At the ML-r2SCAN level, Gd4Hf3O12 (space group P-1) (at 300 K) shows a median phonon group velocity (heat-carrying modes) of 2.76 km s⁻¹.